# Approximate values from a learned model for possibly hypothetical materials (not calculations)

monoclinic CoLa2Ge2 [C2/m] by ML-r2SCAN => plasma frequency 1.43 eV
(041)-oriented orthorhombic AgSr2Ba surface [Cmcm] by ML-r2SCAN => work function Φ 2.50 eV
a-Nb0.82N0.18 by ML-r2SCAN (remark: a learned potential made the glass) => mass density 8.02 g/cm^3
interface between CuZn(110) and corundum-structured Al2O3(0001) by ML-r²SCAN+rVV10 with HSE06 band edges => E_c − E_F at the interface 5.04 eV
BaGd2MgO5 [P-4] by ML-r²SCAN+rVV10 => shear modulus 71 GPa
K2CdSeS [P21/m] by ML-HSE06 => estimated energy band gap 2.49 eV
AlGaN (25% Al)/MgZnO (18.75% Mg) on a (0001) GaN substrate by ML-HSE06 + SOC (remark: this method failed a lab check) => VBO (Al0.25Ga0.75N − Mg0.1875Zn0.8125O) -0.11 eV
In0.375Ga0.625As0.25Sb0.75/Zn0.5Cd0.1875Mg0.3125Te on a (001) GaP0.5Sb0.5 substrate by ML-HSE06 + SOC (remark: this method failed a lab check) => CBO (Zn0.5Cd0.1875Mg0.3125Te − In0.375Ga0.625As0.25Sb0.75) 0.49 eV
a-Er0.5Tm0.5O0.91N0.39/GaN interface by ML-r²SCAN with hybrid band edges (remark: a learned potential made the glass; this method failed a lab check; 4f levels left out) => electron barrier height 0.92 eV
interface between Pb(001) and MgO(001) by ML-r²SCAN+rVV10 with HSE06 band edges => E_c − E_F at the interface 3.88 eV
tetragonal SnSc2Te5 [I4/mmm] by ML-r²SCAN+rVV10 => direction-averaged coefficient of linear thermal expansion (CLTE) at 300 K 15.4 10⁻⁶/K
monoclinic RhNiLa2O6 [C2/m] by ML-r²SCAN+U => bulk modulus 172 GPa
interface between Cd(0001) and Mo2C(111) by ML-r²SCAN+rVV10 (remark: this method failed a lab check) => separation work 2.27 J/m²
a-Sb0.64Ga0.24In0.12 by ML-r2SCAN (remark: a learned potential made the glass) => static dielectric constant 28.3
tetragonal AgKO [P4/nmm] by ML-HSE06 => optical dielectric constant 3.39
cubic IrLa3Br3 [I4_132] by ML-r²SCAN+rVV10 => enthalpy of formation -1.69 eV atom⁻¹